* Cd(0001)–wurtzite-type AlN(10−10) interface: ML-r2SCAN+rVV10 with HSE06 band edges n-SBH 2.79 eV
* Cd(0001) on YVO4(100) (zircon structure): ML-r2SCAN+rVV10 with HSE06 band edges n-SBH 0.25 eV
* Pd(111)–orthorhombic perovskite-type CaTiO3(001) interface: ML-r2SCAN+rVV10 with HSE06 band edges n-SBH 0.75 eV
* Sb(0001)–M′-fergusonite-type YTaO4(−111) interface: ML-r2SCAN+rVV10 with HSE06 band edges n-SBH 2.01 eV
* NiAl(110)–orthorhombic perovskite-type NaTaO3(120) interface: ML-r2SCAN+rVV10 with HSE06 band edges n-SBH 0.03 eV
* Zr(0001)–orthorhombic perovskite-type YAlO3(100) interface: ML-r2SCAN+rVV10 with HSE06 band edges n-SBH 2.47 eV
* Cu(111)–fluorite-type BaF2(111) interface: ML-r2SCAN+rVV10 with HSE06 band edges n-SBH 3.59 eV
* RuAl(110)–β-YF3-type YF3(010) interface: ML-r2SCAN+rVV10 with HSE06 band edges n-SBH 3.68 eV
* Mo(110) on BaO-ended BaTiO3(001) (cubic perovskite structure): ML-r2SCAN+rVV10 with HSE06 band edges n-SBH 0.58 eV
* Pt3Sn(111) on MgSiN2(100) (β-NaFeO2 structure): ML-r2SCAN+rVV10 with HSE06 band edges n-SBH 3.68 eV
* Cu(001)–lithiophosphate-type Li3PO4(010) interface: ML-r2SCAN+rVV10 with HSE06 band edges n-SBH 4.13 eV
* Pt3Sn(111)–fluorite-type CaF2(111) interface: ML-r2SCAN+rVV10 with HSE06 band edges n-SBH 4.41 eV
* Zr(0001)–In2O3(110) (bixbyite type) interface: ML-r2SCAN+rVV10 with HSE06 band edges n-SBH -0.51 eV
* Rh(001)–rock salt-type LiF(001) interface: ML-r2SCAN+rVV10 with HSE06 band edges n-SBH 6.41 eV
* Hf(0001)–fluorite-type SrF2(110) interface: ML-r2SCAN+rVV10 with HSE06 band edges n-SBH 2.34 eV
* Fe(110) on ZrO2-ended BaZrO3(001) (cubic perovskite structure): ML-r2SCAN+rVV10 with HSE06 band edges n-SBH 1.34 eV
* TiN(001) on Li2O(110) (antifluorite structure): ML-r2SCAN+rVV10 with HSE06 band edges n-SBH 2.65 eV
* Tl(0001) on La2SiO5(−101) (X1 oxyorthosilicate structure): ML-r2SCAN+rVV10 with HSE06 band edges n-SBH 2.53 eV
* Pd(001)–antifluorite-type Na2O(110) interface: ML-r2SCAN+rVV10 with HSE06 band edges n-SBH 1.36 eV
* Sn(100)–sinoite-type Si2N2O(010) interface: ML-r2SCAN+rVV10 with HSE06 band edges n-SBH 4.26 eV
* Cu3Au(111)–orthorhombic perovskite-type LaGaO3(120) interface: ML-r2SCAN+rVV10 with HSE06 band edges n-SBH 2.57 eV
* TiAl(101)–monazite-type LaPO4(001) interface: ML-r2SCAN+rVV10 with HSE06 band edges n-SBH 2.49 eV
* CuZn(110)–orthorhombic perovskite-type LaGaO3(010) interface: ML-r2SCAN+rVV10 with HSE06 band edges n-SBH 2.70 eV
* CuAu(101)–rutile-type ZnF2(110) interface: ML-r2SCAN+rVV10 with HSE06 band edges n-SBH 1.47 eV
* Ce(001)–rhombohedral trifluoride-type AlF3(11−20) interface: ML-r2SCAN+rVV10 with HSE06 band edges n-SBH 2.31 eV
* Sn(100) on HfGeO4(112) (scheelite structure): ML-r2SCAN+rVV10 with HSE06 band edges n-SBH 2.85 eV
* Ti(0001) on ZrO2-ended BaZrO3(001) (cubic perovskite structure): ML-r2SCAN+rVV10 with HSE06 band edges n-SBH 0.57 eV
* Cu(111)–rock salt-type ScN(001) interface: ML-r2SCAN+rVV10 with HSE06 band edges n-SBH -0.17 eV
* Cr(110) on GeO2(100) (rutile structure): ML-r2SCAN+rVV10 with HSE06 band edges n-SBH 0.19 eV
* Au(001)–zircon-type YVO4(110) interface: ML-r2SCAN+rVV10 with HSE06 band edges n-SBH 0.61 eV
* Pb(111) on Si3N4(10−10) (β-silicon nitride structure): ML-r2SCAN+rVV10 with HSE06 band edges n-SBH 3.60 eV
* Re(0001)–Mg-ended cubic perovskite-type KMgF3(001) interface: ML-r2SCAN+rVV10 with HSE06 band edges n-SBH 4.68 eV